At the ML-r2SCAN with HSE06 band edges level, a boron vacancy (VB) in ordered KBSe0.5S1.5 [No. 5] (at the defect's most favorable μ limit) (remark: further charges may be stable) shows a formation energy with Fermi level at valence band top (charge +1) of 0.6 eV.

According to ML-r2SCAN with HSE06 band edges, manganese on the magnesium site (MnMg) in magnesium orthotellurate [No. 148] (at the defect's most favorable μ limit) (remark: further charges may be stable) has a formation energy with Fermi level at valence band top (charge +1) of -1.9 eV.

According to ML-r2SCAN with HSE06 band edges, fluorine on the selenium site (FSe) in TlPt2Se3 [No. 164] (at the defect's most favorable μ limit) (remark: further charges may be stable) has a formation energy with Fermi level at valence band top (charge +1) of 1.3 eV.

According to ML-r2SCAN+rVV10 with HSE06 band edges, lanthanum on the barium site (LaBa) in barium zirconium sulfide [No. 62] (at the defect's most favorable μ limit) (remark: further charges may be stable) has a formation energy with Fermi level at valence band top (charge +1) of -1.9 eV.

According to ML-r2SCAN with HSE06 band edges, an interstitial hydrogen atom (H_i) in ordered Mg0.25Zn0.75Se [No. 121] (at the defect's most favorable μ limit) (remark: further charges may be stable) has a formation energy with Fermi level at valence band top (charge +1) of 0.6 eV.

At the ML-r2SCAN with HSE06 band edges level, europium on the tin site (EuSn) in MgSn2O5 [No. 63] (at the defect's most favorable μ limit) (remark: further charges may be stable) shows a formation energy with Fermi level at valence band top (charge +1) of 0.7 eV.

According to ML-r2SCAN with HSE06 band edges, vanadium on the zirconium site in zirconium fluoride [No. 14] (at the defect's most favorable μ limit) (remark: further charges may be stable) has a formation energy with Fermi level at valence band top (charge +1) of -2.4 eV.

According to ML-r2SCAN with HSE06 band edges, interstitial H in SrHfN2 [R-3m] (in the growth that favours it most) (remark: further charges may be stable) has a formation energy with Fermi level at valence band top (charge +1) of -0.1 eV.